Estimated by a model fitted to DFT

1. RbYS₂(10-14) [R-3m] on InAs(110) [F-43m]: ML-r2SCAN+rVV10 work of separation per unit area 0.5 J/m²
2. Ta₂C(10-10) [P-3m1] on Hf₅Si₃(0001) [P6₃/mcm]: ML-r2SCAN+rVV10 work of separation per unit area 5 J/m²
3. Si₃N₄(11-20) [P6₃/m] on BaSiO₃(001) [P2₁2₁2₁]: ML-r2SCAN+rVV10 work of separation per unit area 2.2 J/m²
4. Pm-3m TbHg(100) on P63/mmc Sr(10-11): ML-r2SCAN+rVV10 work of separation per unit area 1.4 J/m²